1L PbI2/Pt3Sn(111) interface
functional: ML-r2SCAN+rVV10 with HSE06 band edges
remark: this method failed a lab check
electron barrier height: 0.6 eV